{"formula": "Dy₂Ti₂SiO₉", "sg": "C2/m, No. 12", "case": "titanium monovacancy", "xc": "ML-HSE06", "remark": "further charges may be stable; 4f levels left out", "(0/−1) defect level above the top of the valence band [eV]": 1.82}
{"formula": "ZnIn2Se4", "sg": "I-4", "case": "Se on In's site", "xc": "ML-r2SCAN+rVV10 with HSE06 band edges", "remark": "further charges may be stable", "(0/−1) defect level above the top of the valence band [eV]": 1.20}
{"formula": "AgCd₂AlO₄", "sg": "I-42m, No. 121", "case": "lutetium replacing aluminum", "xc": "ML-HSE06", "remark": "further charges may be stable", "(0/−1) defect level above the top of the valence band [eV]": 2.05}
{"formula": "SiO₂ (silicon(IV) oxide)", "sg": "P6₃/mmc, No. 194", "case": "oxygen monovacancy", "xc": "ML-r2SCAN with HSE06 band edges", "remark": "further charges may be stable", "(0/−1) defect level above the top of the valence band [eV]": 6.83}
{"formula": "ThSSe", "sg": "P4/nmm, No. 129", "case": "niobium replacing thorium", "xc": "ML-HSE06", "remark": "further charges may be stable", "(0/−1) defect level above the top of the valence band [eV]": 0.91}
{"formula": "zincospiroffite (Zn₂Te₃O₈)", "case": "antimony replacing oxygen", "xc": "ML-r2SCAN with HSE06 band edges", "remark": "further charges may be stable", "(0/−1) defect level above the top of the valence band [eV]": 2.55}
{"formula": "BeSiN₂ (beryllium silicon nitride)", "sg": "I-42d, No. 122", "case": "nitrogen antisite on the silicon site", "xc": "ML-HSE06", "remark": "further charges may be stable", "(0/−1) defect level above the top of the valence band [eV]": 3.50}
{"formula": "ZrF₄ (zirconium(IV) fluoride)", "sg": "P2₁/c, No. 14", "case": "aluminum replacing zirconium", "xc": "ML-r2SCAN with HSE06 band edges", "remark": "further charges may be stable", "(0/−1) defect level above the top of the valence band [eV]": 2.76}
{"formula": "Al₂GeO₄F₂", "sg": "Pnma, No. 62", "case": "nitrogen replacing oxygen", "xc": "ML-DD-RSH-CAM", "remark": "further charges may be stable", "(0/−1) defect level above the top of the valence band [eV]": 5.24}
{"formula": "CaSnSi2O7", "sg": "C2", "case": "N on O's site", "xc": "ML-HSE06", "remark": "further charges may be stable", "(0/−1) defect level above the top of the valence band [eV]": 2.75}
{"formula": "Sr₆ScAl(BO₃)₆", "sg": "R-3, No. 148", "case": "magnesium replacing aluminum", "xc": "ML-HSE06", "remark": "further charges may be stable", "(0/−1) defect level above the top of the valence band [eV]": 0.64}
{"formula": "perovskite calcium hafnium sulfide", "case": "scandium replacing hafnium", "xc": "ML-r2SCAN with HSE06 band edges", "remark": "further charges may be stable", "(0/−1) defect level above the top of the valence band [eV]": 0.11}